SrSe2O2 (Pmn21); ML-r2SCAN+rVV10; predicted band-gap energy: 2.4 eV
Ca8HfTi7O24 (I4mm); ML-r²SCAN; predicted band-gap energy: 2.6 eV
Nb2TeMo2O14 (P-1); ML-r2SCAN+rVV10; predicted band-gap energy: 2.2 eV
CaWN2 (P4/mmm); ML-r²SCAN; predicted band-gap energy: 0.0 eV
Sc8ZnInCo2 (F-43m); ML-r²SCAN; predicted band-gap energy: 0.0 eV
Gd5Si3O12N (P63/m); ML-r²SCAN; predicted band-gap energy: 2.8 eV
MgTiSn4 (I4/mcm); ML-r²SCAN; predicted band-gap energy: 0.0 eV
Ti12In5C8 (P-6m2); ML-r²SCAN; predicted band-gap energy: 0.0 eV